Estimates, from a fitted model

Columns: ML-estimated static dielectric constant ε(0); ML-estimated thermal conductivity [W/mK]
GaS0.8Se0.2 = 9 8.1
NbTiYO6 = 25 2.52
CoTiGd2O6 = 25 2.25
MoWCoO6 = 19 4.04
La2MnGa0.02Co0.98S6 (space group No. 14) = 21 1.26
CuPO4 = 6.7 5.5
Nb3YSr3O12 = 35 1.15
NbSrLiO4 (space group No. 148) = 12 2.01
Ba2SrO3 = 35 1.90
Pr2FeNdO6 = 27 2.66
CuSr2Ge2O7 (space group No. 113) = 9 2.93
SrMnC2O6 = 8 2.85
AlCoO3 (space group Pna21) = 12 8.9
Mg0.97Fe0.03O = 10 20.5
InNbSe6Sr2 = 23 0.61
NaBC = 13 35.9
W2Cr3RbO12 = 14 2.36
Ba2HoTa0.05Nb0.95Ce0.018O6.036 = 40 2.82
WKSN = 11 9.4
Ho2Cs2CO2 (space group No. 164) = 16 1.47
Ca2V2Si3NiO14 = 9 2.61
Rb7Te2Cl15 = 7.6 0.427
SBr4 = 5.6 0.98
Tl3Te3W3N7 = 27 2.49
Mg0.09Zn0.91O = 8 14.6
Ba2Mg0.87Zn0.13WO6 = 19 3.45
PrRbO2 = 15 2.57
RbLa2TaO6 = 24 1.66
Bi3YCa4O10 = 21 1.37
Ba1.9Sr0.1Ce0.018HoNbO6.036 (space group No. 225) = 41 2.74
Rb2CCl6 = 5.4 0.63
Nb4BaO11 = 76 1.72